Estimates for ideal, clean interfaces

According to surrogate r2SCAN+rVV10, Cu (001) bonded to CaO (110) (rock salt structure) (remark: this method failed a lab check: a work of adhesion's change between two substrates) has a work of interfacial separation per unit area of 1.64 J m-2.
At the surrogate r2SCAN+rVV10 level, Mg(0001) on TiSi(210) (FeB structure) (remark: this method has passed no lab check, and failed one on pairs that react) shows a work of interfacial separation per unit area of 1.65 J m-2.
At the surrogate r2SCAN+rVV10 level, MgGeAs₂ (100) (I4̄2d) on CaS (100) (Fm3̄m) shows an interface separation energy of 0.74 J m-2.
According to surrogate r2SCAN+rVV10, TiIr₃ (100) (Pm3̄m) on PdHg (110) (P4/mmm) has an interface separation energy of 3.38 J m-2.
At the surrogate r2SCAN+rVV10 level, RuAl(110) on Si-ended Mo5Si3(110) (W5Si3 structure) (remark: this method has passed no lab check, and failed one on pairs that react) shows a work of interfacial separation per unit area of 3.96 J m-2.
According to surrogate r2SCAN+rVV10, Cmcm ZrSi2(010) on R-3m KErS2(10-14) (remark: this method failed a lab check: work of separation) has an interface separation energy of 1.16 J m-2.
At the surrogate r2SCAN+rVV10 level, Fe (110) bonded to WSi₂ (001) (molybdenum disilicide structure) (remark: this method has passed no lab check, and failed one on pairs that react) shows a work of interfacial separation per unit area of 4.27 J m-2.
At the surrogate r2SCAN+rVV10 level, Fm-3m Au(110) on Pm-3n Nb3Pt(110) shows an interface separation energy of 4.15 J m-2.
According to surrogate r2SCAN+rVV10, NiSi (011) (Pnma) on Zr (0001) (P6₃/mmc) has an interface separation energy of 4.2 J m-2.
At the surrogate r2SCAN+rVV10 level, HoHg (100) (Pm3̄m) on Na₂Te (111) (Fm3̄m) (remark: this method failed a lab check: work of separation) shows an interface separation energy of 0.79 J m-2.
At the surrogate r2SCAN+rVV10 level, V₂AlC (0001) (P6₃/mmc) on Zr₃O (0001) (R3̄c) shows an interface separation energy of 4.63 J m-2.
At the surrogate r2SCAN+rVV10 level, PbTi₃O₇ (100) (P2₁/m) on Sb₂Te₃ (0001) (R3̄m) shows an interface separation energy of 0.29 J m-2.
At the surrogate r2SCAN+rVV10 level, W (111) (Im3̄m) on CuSbS₂ (001) (Pnma) (remark: this method failed a lab check: work of separation) shows an interface separation energy of 3.21 J m-2.
At the surrogate r2SCAN+rVV10 level, Hf₅Ge₃ (101̄0) (P6₃/mcm) on V₃S (100) (I4̄2m) shows an interface separation energy of 3.95 J m-2.
According to surrogate r2SCAN+rVV10, LaGaO₃ (001) (Pnma) on ZnO (112̄0) (P6₃mc) has an interface separation energy of 1.46 J m-2.
At the surrogate r2SCAN+rVV10 level, VH₂ (111) (Fm3̄m) on PdCu₃ (110) (Pm3̄m) shows an interface separation energy of 2.57 J m-2.